Estimated by a model fitted to DFT

Formula; Space group; System; Method; Remark; Result
4H-SiC; P63mc; Ge on Si's site next to interstitial Mn; estimated DFT-HSE06; shallow levels aren't counted; transition level above valence band (+1/0) 2.04 eV
hafnium oxide; Pca2₁, No. 29; Fe diffusing interstitially, polar orthorhombic, q = +2; ML-DFT-r2SCAN; -; migration barrier 2.68 eV
α-alumina; R3̄c, No. 167; Sr_Al-Ta_Al associate; estimated DFT-HSE06; -; binding energy (positive if they attract) (between neutral defects) 5.49 eV